Machine-learning estimates for known or invented materials (not first-principles results):

| Compound | Symmetry | Case | Functional | Remark | Result |
|---|---|---|---|---|---|
| glassy LaScOxNy (La:Sc = 90:10, O:N = 81:19) | - | - | ML-r²SCAN with HSE06's shift | a learned potential made the glass; this method failed a lab check | estimated Tauc-plot optical bandgap 3.08 eV |
| cubic BeS(110) deposited on orthorhombic Sb2Se3(100) | - | - | ML-r²SCAN+rVV10 with HSE06 band edges | - | Ev(BeS) - Ev(Sb2Se3) -0.99 eV |
| YScGe2O7 | P63/mmc | - | ML-DFT (r2SCAN) | - | rigidity modulus 63 GPa |
| Co(0001) on NaTaO3(010) (orthorhombic perovskite structure) | - | - | ML-r²SCAN+rVV10 with HSE06 band edges | - | electron barrier height 0.40 eV |
| RhTe2/single-layer PdSe2 contact | - | - | ML-r²SCAN+rVV10 | - | Wad (unrelaxed) 0.33 J/m^2 |
| ordered Sc0.5Al0.5N | Pmc21 | C dopant on a N site (C_N) | ML-hybrid DFT (HSE06) | further charges may be stable | (0/−) thermodynamic transition level above the valence band edge 1.58 eV |
| (001)-oriented TmMoO4 surface | I41/a | - | ML-DFT (r2SCAN) | 4f levels left out | ionization energy 4.58 eV |
| Ag2FeSiSe4 | Pmn21 | migration of the Ag interstitial, ion charge: 2, path: the easiest | ML-r²SCAN on a learned potential's paths | - | diffusion barrier 0.13 eV |